Surrogate-model predictions

InGaAs2 (space group P-4m2), Ru migration by the interstitial mechanism, ordered zinc-blende, charge +3 by estimated r2SCAN -> hopping barrier for long-range diffusion 1.06 eV